La3YBi4O12 (space group Pm) by ML-r2SCAN+U and HSE06 -> largest shear component of the piezoelectric strain tensor 65 pC/N
BaMgSnF6 (space group C2) by ML-r2SCAN+U and HSE06 -> largest shear component of the piezoelectric strain tensor 46 pC/N
Cd2BeO3 (space group Pmc21) by ML-r2SCAN and HSE06 -> largest shear component of the piezoelectric strain tensor 26.5 pC/N
Na2S3 (space group Cmc21) by ML-r2SCAN+rVV10 and r2SCAN -> largest shear component of the piezoelectric strain tensor 12.3 pC/N
Sc2Cu2GaSb (space group I-42d) by ML-r2SCAN meta-GGA -> largest shear component of the piezoelectric strain tensor 4.2 pC/N
V3CuNiO10 (space group Cm) by ML-r2SCAN+U and HSE06 -> largest shear component of the piezoelectric strain tensor 12.6 pC/N
MgAl26As26Te (space group F-43m) by ML-r2SCAN meta-GGA -> largest shear component of the piezoelectric strain tensor 1.16 pC/N
CsCdAlS3 (space group Cm) by ML-r2SCAN meta-GGA -> largest shear component of the piezoelectric strain tensor 16.0 pC/N